Machine-learning estimates, not calculations

[ML-r2SCAN+rVV10] film of orthorhombic Bi₂MoO₆(100) on chalcopyrite CaGeN₂(101): work of separation = 2.1 J/m²
[ML-r2SCAN+rVV10] film of orthorhombic tungsten ditelluride (001) on FeSi-type PdGa(110): work of separation = 0.9 J/m²
[ML-r2SCAN+rVV10] film of orthorhombic barium indate (100) on cubic strontium zirconate (110): work of separation = 2.1 J/m²
[ML-r2SCAN+rVV10] film of cubic Laves phase MgCu₂(111) on orthorhombic chromium monoboride (021): work of separation = 4.7 J/m²
[ML-r2SCAN+rVV10] film of hexagonal dysprosium(0001) on α-GaGeTe(0001) (remark: this method failed a lab check: work of separation): work of separation = 1.5 J/m²
[ML-r2SCAN+rVV10] film of hexagonal titanium(0001) on tetragonal tantalum dioxide (101): work of separation = 3.7 J/m²
[ML-r2SCAN+rVV10] film of pyrite-type palladium diarsenide (111) on titanium disilicide (001) [Fddd]: work of separation = 2.7 J/m²
[ML-r2SCAN+rVV10] Pm-3m RuAl(110) on Pnnm CaCl2(110) (remark: this method failed a lab check: work of separation): work of separation = 0.5 J/m²
[ML-r2SCAN+rVV10] P6/mmm TaB2(0001) on Immm Na2PtO2(011) (remark: this method failed a lab check: work of separation): work of separation = 1 J/m²
[ML-r2SCAN+rVV10] P4/mbm V3B2(100) on P42/mnm V8N(110): work of separation = 6.2 J/m²
[ML-r2SCAN+rVV10] film of cubic V₃Sb(100) on cubic calcium oxide (100) (remark: this method failed a lab check: work of separation): work of separation = 1.8 J/m²
[ML-r2SCAN+rVV10] film of MoSi2-type OsAl₂(110) on hexagonal SrCuAs(10-10): work of separation = 1.9 J/m²